Crystal & Symmetry & Theory & Conduction-band spin splitting [meV] \\
\hline
SrBiVO5 & Pbca & ML-r2SCAN with spin–orbit coupling & 0.0 \\
Rb$_{2}$HfH$_{6}$ & Ama2, No. 40 & ML-r2SCAN with spin–orbit coupling & 7.6 \\
CsRb$_{3}$Li$_{4}$Br$_{8}$ & R-3m, No. 166 & ML-r2SCAN with spin–orbit coupling & 0.0 \\
CeYAl$_{2}$O$_{6}$ & R32, No. 155 & ML-r2SCAN with spin–orbit coupling & 3.6 \\
MnZn$_{2}$InSe$_{4}$ & I-4, No. 82 & ML-r2SCAN with spin–orbit coupling & 0.0 \\
CaMgZnSe$_{3}$ & Cmcm, No. 63 & ML-r2SCAN with spin–orbit coupling & 0.0 \\
TcOS & F-43m, No. 216 & ML-r2SCAN with spin–orbit coupling & 0.0 \\
C$_{7}$H$_{9}$Cl$_{3}$GaGe & P2$_{1}$, No. 4 & ML-r2SCAN with spin–orbit coupling & 0.3 \\
YBiBr$_{6}$ & C2, No. 5 & ML-r2SCAN with spin–orbit coupling & 137.5 \\
Na$_{4}$Ca$_{2}$In$_{4}$Hg$_{2}$Sb$_{5}$As$_{3}$ & Pmc2$_{1}$, No. 26 & ML-r2SCAN with spin–orbit coupling & 1.0 \\
Na$_{3}$AgSn$_{2}$(OH)$_{2}$F$_{10}$ & P1, No. 1 & ML-r2SCAN with spin–orbit coupling & 0.0 \\
InH$_{2}$(BH$_{4}$) & C2/c, No. 15 & ML-r2SCAN with spin–orbit coupling & 0.0 \\
Rb6InP3 & P-1 & ML-r2SCAN with spin–orbit coupling & 0.0 \\
TlPbInF$_{6}$ & P312, No. 149 & ML-r2SCAN with spin–orbit coupling & 83.6 \\
ordered Cd$_{0.25}$Zn$_{0.75}$P$_{2}$ & C2, No. 5 & ML-r2SCAN with spin–orbit coupling & 0.2 \\
CsNa$_{2}$TlI$_{4}$ & P2/m, No. 10 & ML-r2SCAN with spin–orbit coupling & 0.0 \\
CsCu2ICl2 & P21/m & ML-r2SCAN with spin–orbit coupling & 0.0 \\
AgBS$_{2}$ & P2$_{1}$, No. 4 & ML-r2SCAN with spin–orbit coupling & 10.3 \\
MoCd8As15 & P1 & ML-r2SCAN with spin–orbit coupling & 0.4 \\
YLa$_{3}$O$_{6}$ & Pca2$_{1}$, No. 29 & ML-r2SCAN with spin–orbit coupling & 0.0 \\
RbAtCl$_{6}$ & R-3m, No. 166 & ML-r2SCAN with spin–orbit coupling & 0.0 \\
BErH6 & #50 & ML-r2SCAN with spin–orbit coupling & 0.0 \\
B3O3Br3 & P21/c & ML-r2SCAN with spin–orbit coupling & 0.0 \\
B$_{12}$H$_{6}$N$_{4}$ & P-1, No. 2 & ML-r2SCAN with spin–orbit coupling & 0.0 \\
BaCrN$_{3}$ & P1, No. 1 & ML-r2SCAN with spin–orbit coupling & 4.6 \\
Rb2TlBr5 & I4mm & ML-r2SCAN with spin–orbit coupling & 0.0 \\
Ag2SeO4 & C2/c & ML-r2SCAN with spin–orbit coupling & 0.0 \\
LiGaSi & F-43m, No. 216 & ML-r2SCAN with spin–orbit coupling & 0.1 \\
Hg$_{14}$H$_{12}$N$_{2}$O$_{6}$Ba & C2/c, No. 15 & ML-r2SCAN with spin–orbit coupling & 0.0 \\
Ca$_{2}$WN$_{3}$ & P-1, No. 2 & ML-r2SCAN with spin–orbit coupling & 0.0 \\
SrSnTe$_{2}$ & P4/mmm, No. 123 & ML-r2SCAN with spin–orbit coupling & 0.0 \\
Sr$_{2}$MgWO$_{6}$ (strontium magnesium tungstate) & C2/m, No. 12 & ML-r2SCAN with spin–orbit coupling & 0.0 \\